Estimated by a model fitted to DFT

{"compound": "cubic Y2O3", "system": "pair made of an O interstitial and substitutional I on the O site", "method": "ML-DFT-HSE06", "remark": "shallow levels aren't counted", "transition level (+1/+3) above Ev [eV]": 0.71}
{"compound": "monoclinic HfO2", "space_group": "P21/c", "system": "As on O's site next to interstitial Li", "method": "surrogate DFT-HSE06", "remark": "shallow levels aren't counted", "transition level (+2/+4) above Ev [eV]": 1.93}
{"compound": "bixbyite In2O3", "system": "pair made of substitutional Te on the O site and substitutional Fe on the In site", "method": "ML-estimated DFT-HSE06", "remark": "shallow levels aren't counted", "double donor level (+1/+2) above Ev [eV]": 1.39}
{"compound": "beta-Ga2O3", "system": "pair made of Fe at an interstitial site and substitutional Ge on the Ga site", "method": "ML-DFT-HSE06", "remark": "shallow levels aren't counted", "triple donor level (+2/+3) above Ev [eV]": 1.73}
{"compound": "corundum (Al2O3)", "system": "pair made of F at an interstitial site and substitutional Ge on the Al site", "method": "ML-predicted DFT-HSE06", "remark": "shallow levels aren't counted", "donor level (0/+1) above Ev [eV]": 1.3}
{"compound": "InGaZnO4", "space_group": "P2/m", "system": "pair made of substitutional Mg on the In site and substitutional Ba on the In site, compositionally ordered alloy", "method": "ML-predicted DFT-HSE06", "remark": "shallow levels aren't counted", "acceptor level (−1/0) above Ev [eV]": 0.87}
{"compound": "HfZrO4", "space_group": "Pc", "system": "Ca on Hf's site next to Ta on Hf's site, an ordered alloy", "method": "ML-predicted DFT-HSE06", "remark": "shallow levels aren't counted", "transition level (−5/−3) above Ev [eV]": 5.38}
{"compound": "m-ZrO2", "system": "pair made of Li at an interstitial site and substitutional Mn on the Zr site", "method": "ML-DFT-HSE06", "remark": "shallow levels aren't counted", "acceptor level (−1/0) above Ev [eV]": 2.6}
{"compound": "ZrSiO4", "space_group": "I41/amd", "system": "pair made of substitutional Sb on the Zr site and substitutional S on the O site", "method": "surrogate DFT-HSE06", "remark": "shallow levels aren't counted", "transition level (+1/+3) above Ev [eV]": 1.12}
{"compound": "low quartz (SiO2)", "system": "pair made of Na at an interstitial site and substitutional Mg on the Si site", "method": "ML-predicted DFT-HSE06", "remark": "shallow levels aren't counted", "double donor level (+1/+2) above Ev [eV]": 0.28}
{"compound": "C", "space_group": "Fd-3m", "system": "pair made of substitutional Pt and substitutional Mg", "method": "ML-estimated DFT-HSE06", "remark": "shallow levels aren't counted", "donor level (0/+1) above Ev [eV]": 1.12}
{"compound": "tetragonal SrTiO3", "space_group": "I4/mcm", "system": "pair made of substitutional N on the O site and substitutional Hf on the Sr site", "method": "ML-predicted DFT-HSE06", "remark": "shallow levels aren't counted", "transition level (+5/+6) above Ev [eV]": 1.29}
{"compound": "cubic Sc2O3", "space_group": "Ia-3", "system": "pair made of substitutional C on the Sc site and substitutional Al on the Sc site", "method": "estimated DFT-HSE06", "remark": "shallow levels aren't counted", "transition level (−5/−3) above Ev [eV]": 5.52}
{"compound": "4H-SiC", "system": "pair made of F at an interstitial site and substitutional Na on the Si site", "method": "estimated DFT-HSE06", "remark": "shallow levels aren't counted", "double acceptor level (−2/−1) above Ev [eV]": 1.45}
{"compound": "α-quartz GeO2", "space_group": "P3121", "system": "In on Ge's site next to P on Ge's site", "method": "estimated DFT-HSE06", "remark": "shallow levels aren't counted", "donor level (0/+1) above Ev [eV]": 0.68}
{"compound": "hexagonal GaN", "system": "pair made of substitutional Ti on the Ga site and substitutional Cl on the N site", "method": "surrogate DFT-HSE06", "remark": "shallow levels aren't counted", "transition level (0/+2) above Ev [eV]": 2.99}
{"compound": "ZB GaAs", "system": "pair made of substitutional Sc on the Ga site and an As-on-Ga antisite defect", "method": "ML-estimated DFT-HSE06", "remark": "shallow levels aren't counted", "double donor level (+1/+2) above Ev [eV]": 0.47}
{"compound": "wurtzite ZnO", "space_group": "P63mc", "system": "pair made of substitutional Sn on the Zn site and substitutional B on the Zn site", "method": "ML-DFT-HSE06", "remark": "shallow levels aren't counted", "transition level (+1/+3) above Ev [eV]": 1.9}
{"compound": "rhombohedral LaAlO3", "space_group": "R-3c", "system": "pair made of H at an interstitial site and substitutional Nb on the Al site", "method": "ML-DFT-HSE06", "remark": "shallow levels aren't counted", "acceptor level (−1/0) above Ev [eV]": 4.8}
{"compound": "hexagonal La2O3", "space_group": "P-3m1", "system": "pair made of Cu at an interstitial site and substitutional Be on the La site", "method": "ML-estimated DFT-HSE06", "remark": "shallow levels aren't counted", "double donor level (+1/+2) above Ev [eV]": 0.97}
{"compound": "MgO", "space_group": "Fm-3m", "system": "pair made of K at an interstitial site and substitutional Te on the O site", "method": "ML-estimated DFT-HSE06", "remark": "shallow levels aren't counted", "triple donor level (+2/+3) above Ev [eV]": 0.95}
{"compound": "Ge-I", "system": "pair made of Be at an interstitial site and substitutional In", "method": "estimated DFT-HSE06", "remark": "shallow levels aren't counted", "transition level (−1/+1) above Ev [eV]": 0.69}
{"compound": "wurtzite AlN", "space_group": "P63mc", "system": "Fe on Al's site next to a vacancy of N", "method": "estimated DFT-HSE06", "remark": "shallow levels aren't counted", "donor level (0/+1) above Ev [eV]": 2.17}
{"compound": "hexagonal BN", "system": "pair made of Ni at an interstitial site and a N interstitial", "method": "ML-predicted DFT-HSE06", "remark": "shallow levels aren't counted", "transition level (−3/−1) above Ev [eV]": 5.24}
{"compound": "ZnTe", "space_group": "F-43m", "system": "interstitial Ni next to interstitial vanadium (V, which isn't a vacancy)", "method": "ML-predicted DFT-HSE06", "remark": "shallow levels aren't counted", "acceptor level (−1/0) above Ev [eV]": 2.12}
{"compound": "diamond cubic Si", "space_group": "Fd-3m", "system": "interstitial Na next to interstitial Na", "method": "ML-DFT-HSE06", "remark": "shallow levels aren't counted", "transition level (0/+2) above Ev [eV]": 0.98}
{"compound": "β-Si3N4", "system": "pair made of substitutional P on the Si site and substitutional Ge on the Si site", "method": "estimated DFT-HSE06", "remark": "shallow levels aren't counted", "transition level (−1/+1) above Ev [eV]": 3.9}
{"compound": "zinc-blende ZnSe", "space_group": "F-43m", "system": "La on Zn's site next to interstitial Li", "method": "surrogate DFT-HSE06", "remark": "shallow levels aren't counted", "transition level (0/+2) above Ev [eV]": 2.33}
{"compound": "hafnon (HfSiO4)", "system": "pair made of Mn at an interstitial site and substitutional Sb on the Si site", "method": "ML-DFT-HSE06", "remark": "shallow levels aren't counted", "double acceptor level (−2/−1) above Ev [eV]": 6.07}
{"compound": "zinc-blende SiGe", "system": "pair made of substitutional Cu on the Ge site and substitutional Al on the Ge site, compositionally ordered alloy", "method": "ML-DFT-HSE06", "remark": "shallow levels aren't counted", "triple acceptor level (−3/−2) above Ev [eV]": 1.01}
{"compound": "sinoite (Si2N2O)", "system": "pair made of a Si-site vacancy and substitutional Hf on the Si site", "method": "ML-estimated DFT-HSE06", "remark": "shallow levels aren't counted", "triple acceptor level (−3/−2) above Ev [eV]": 4.08}
{"compound": "fluorite CaF2", "system": "pair made of Na at an interstitial site and substitutional Sn on the Ca site", "method": "ML-estimated DFT-HSE06", "remark": "shallow levels aren't counted", "transition level (+1/+3) above Ev [eV]": 4.8}